Output of a DFT surrogate for known or invented materials (not calculations)

| Formula | Symmetry | Method | Optical absorption edge at 1 μm⁻¹ (direct transitions only) [eV] |
|---|---|---|---|
| Al1 Ir1 O4 | P21/c, no. 14 | ML-r²SCAN shifted to the HSE06 gap | 1.3 |
| Dy16H29C16N5 | P21, no. 4 | ML-r²SCAN+rVV10 shifted to the HSE06 gap | 2.0 |
| Mn2 P4 S13 | C2221, no. 20 | ML-r²SCAN+U shifted to the HSE06 gap | 1.6 |
| Ba6CaMg3Cu4Bi6F47 | P-1 | ML-r²SCAN shifted to the HSE06 gap | 4.3 |
| F3 I1 Mn2 | Pc, no. 7 | ML-r²SCAN+U shifted to the HSE06 gap | 4.5 |
| Ba1 C2 O6 Zr1 | Cmcm, no. 63 | ML-r²SCAN shifted to the HSE06 gap | 5.3 |
| C6H5NO7TeS | P-1, no. 2 | ML-r²SCAN+rVV10 shifted to the HSE06 gap | 3.6 |
| Ge24 H24 Mn1 O4 S6 | P-1, no. 2 | ML-r²SCAN+rVV10 shifted to the HSE06 gap | 2.6 |
| Ca2 Cl5 K1 | P21/c, no. 14 | ML-r²SCAN+rVV10 shifted to the HSE06 gap | 7.0 |
| Fr2LiSbCl6 | Fm-3m | ML-r²SCAN+rVV10 shifted to the HSE06 gap | 4.2 |
| NaLiCu2Cl6 | R-3 | ML-r²SCAN+rVV10 shifted to the HSE06 gap | 2.3 |
| Ba1 Li1 N1 | P4/nmm, no. 129 | ML-r²SCAN+rVV10 shifted to the HSE06 gap | 1.5 |
| Ca2AgF6 | P21/c | ML-r²SCAN+rVV10 shifted to the HSE06 gap | 3.0 |
| Ba1 Cr2 O6 Ru1 | P312, no. 149 | ML-r²SCAN+U+rVV10 shifted to the HSE06 gap | 2.2 |
| Ca1 Ga4 O8 Sr1 | R3m, no. 160 | ML-r²SCAN shifted to the HSE06 gap + spin-orbit coupling | 4.1 |
| I8 Pb1 Sr1 Te1 | P3121, no. 152 | ML-r²SCAN shifted to the HSE06 gap | 2.4 |